Q: What does ML-r2SCAN meta-GGA give for Ir5O15Sr6 (R32)?
A: The me* is 16 mₑ.

Task: estimate the ML-r²SCAN+rVV10 result for AgYPt2Se6 (P212121).
Answer: me* 0.6 mₑ

Task: estimate the ML-r2SCAN meta-GGA result for praseodymium oxybromide (P-4).
Answer: me* 0.9 mₑ

Task: estimate the ML-r²SCAN+rVV10 result for BaCl5FrLi2 (P21).
Answer: me* 0.5 mₑ

Q: What does ML-r²SCAN+U give for Sr3Mn2O6 (I4/mmm)?
A: The me* is 1.0 mₑ.

Task: estimate the ML-r²SCAN+U result for SrMoF5 (C2/c).
Answer: me* 1.0 mₑ

Q: What does ML-r2SCAN meta-GGA give for AuIn3Na4S8 (R-3m)?
A: The me* is 0.8 mₑ.

Q: What does ML-r2SCAN meta-GGA give for NaCa2Al2(SbO4)2(OH)F4·2H2O (P21/m)?
A: The me* is 0.6 mₑ.

Q: What does ML-r²SCAN+rVV10 give for MgBe4Ge13Te15S3 (I-4m2)?
A: The me* is 0.3 mₑ.

Task: estimate the ML-r²SCAN+rVV10 result for C14H24Br3CoN4 (P-1).
Answer: me* 23 mₑ

Task: estimate the ML-r2SCAN meta-GGA result for Ag3AlSe4TeZr (Cc).
Answer: me* 1.0 mₑ

Task: estimate the ML-r²SCAN+U result for B2Ca2MnO6 (C2/m).
Answer: me* 0.8 mₑ

Task: estimate the ML-r2SCAN meta-GGA result for germanium carbide (P63).
Answer: me* 0.3 mₑ

Task: estimate the ML-r²SCAN+rVV10 result for Rb4KF5 (Immm).
Answer: me* 0.5 mₑ

Q: What does ML-r²SCAN, without spin-orbit coupling, over all directions give for GaAs3O9 (Cc)?
A: The me* is 0.5 mₑ.

Q: What does ML-r²SCAN+rVV10 give for Pd2S3 (Cmcm)?
A: The me* is 0.8 mₑ.